Estimated by a model fitted to DFT

film of TiAl(101) on TiSi(001); ML-estimated r2SCAN+rVV10 (remark: this method has passed no lab check, and failed one on pairs that react); work of separation W_sep: 3 J m-2
tetragonal TiAl(001)/orthorhombic Sr3As4(110) interface; ML-estimated r2SCAN+rVV10 (remark: this method failed a lab check: work of separation); work of separation W_sep: 2.6 J m-2